formula  symmetry  case  method  remark  result
AgTi(SO4)2  P21/m  -  ML-r²SCAN+U+rVV10  -  bulk modulus K 41 GPa
monolayer BiOBr on Cr(100)  -  -  ML-r²SCAN+rVV10 with HSE06 band edges  this method failed a lab check  electron injection barrier -0.7 eV
W$_{4}$Mg$_{5}$Ba$_{7}$N$_{16}$  No. 4  -  ML-DFT (r2SCAN)  -  ΔH$_{f}$ -1.1 eV/atom
Pb$_{2}$AgCl$_{5}$  No. 15  silver vacancy, in the growth that favours it most  ML-r²SCAN+rVV10 with HSE06 band edges  further charges may be stable  defect formation enthalpy with the Fermi energy at midgap -0.4 eV
InScS$_{3}$  No. 2  (0 0 1) surface plane, from the bulk band edges  ML-hybrid DFT (HSE06)  -  ionization potential (IP) 6.8 eV
Sn$_{2}$AuLi  No. 225  (2 1 1) surface plane  ML-DFT (r2SCAN)  -  E$_{surf}$ 0.3 J/m2
Ni$_{2}$Si(001) [Pnma]/Mo(100) [Im$\bar{3}$m]  -  -  ML-r²SCAN+rVV10  this method failed a lab check  work of separation 4.9 J/m2
Sn$_{2}$InBi$_{3}$Se$_{8}$  No. 12  carbon incorporated on the bismuth sublattice  ML-r²SCAN+rVV10 with HSE06 band edges  further charges may be stable  (−/0) defect level above the top of the valence band 0.1 eV
CaLa3Mg4InAg3  Pm-3  -  ML-DFT-PBEsol  -  shear modulus 22 GPa
SnPbSe2  Pmc21  (010) surface, from the bulk band edges  ML-hybrid DFT (HSE06)  -  ionization potential (IP) 4.6 eV
NbHf$_{2}$Si  No. 86  -  ML-DFT-PBEsol  -  shear modulus 72 GPa
monolayer PtTe$_{2}$ supported on Sb(01$\bar{1}$2)  -  -  ML-r²SCAN+rVV10  -  energy per unit area to separate the interface into unrelaxed slabs 0.4 J/m2
Ru  P63/mmc  dilute Nb solute  ML-DFT (r2SCAN)  -  solution energy referenced to the solute's elemental chemical potential -0.6 eV
S$_{27}$Sb$_{32}$Se$_{41}$ glass  -  -  ML-DFT (r2SCAN)  a learned potential made the glass  static relative permittivity 22
GaFrI$_{4}$  No. 13  (0 1 0) surface plane, from the bulk band edges  ML-r²SCAN+rVV10  -  ionization potential (IP) 6.3 eV
Bi$_{2}$O$_{2}$Se(101) [I4/mmm]/Ga$_{2}$AsP(112) [P$\bar{4}$m2] [zincblende (110)] heterojunction, coincidence cell 4  -  -  ML-r²SCAN+rVV10 with HSE06 band edges  -  ΔE$_{v}$ (Bi$_{2}$O$_{2}$Se relative to Ga$_{2}$AsP) -0.5 eV
MnTlCrSbF8  P1  -  ML-hybrid DFT (HSE06)  -  predicted E$_{g}$ 3.8 eV
Nb$_{4}$SnCa$_{6}$O$_{18}$  No. 166  hydrogen interstitial  ML-hybrid DFT (HSE06)  further charges may be stable  (0/+) defect level above the top of the valence band 4.1 eV
AlSb/InPSb (Sb fraction 0.4375) interface grown on ZnTe(110)  -  -  ML-HSE06 with spin–orbit coupling  this method failed a lab check  ΔE$_{v}$ (AlSb relative to InP$_{0.5625}$Sb$_{0.4375}$) 0.0 eV
SiSeS  No. 14  arsenic incorporated on the silicon sublattice  an ML model of the study of a defect (r²SCAN+rVV10, against HSE06's band edges, with one trapped carrier's self-interaction removed)  further charges may be stable  E$_{f}$(defect) at E$_{F}$ = (E$_{V}$ + E$_{C}$)/2 for the most favorable chemical potentials 1.1 eV
Mo$_{2}$ScCaO$_{8}$  No. 82  -  ML-r²SCAN+U  -  electron band mass 4 mₑ
V$_{3}$Ti$_{14}$Cs$_{7}$H$_{24}$  No. 123  neutral titanium vacancy, Ti-rich  ML-DFT (r2SCAN)  -  ΔE$_{f}$ 2.0 eV
S$_{76}$Sn$_{24}$ glass  -  -  ML-DFT (r2SCAN)  a learned potential made the glass  static relative permittivity 10
Pb4Sn3SeO13  R3m  (11-20) surface  ML-DFT (r2SCAN)  -  ionization potential (IP) 6.1 eV